Machine-learning estimates for materials that may not exist.

Compound; Space group; System; Functional; Result
Ag5As4S9; I4/mmm; (101)-oriented surface; ML-r²SCAN+rVV10; work function 5.25 eV
cubic ruthenium monosilicide (110) deposited on cubic NbRuSb(110); -; -; ML-r²SCAN+rVV10 with HSE06 band edges; valence offset (film less substrate) 0.49 eV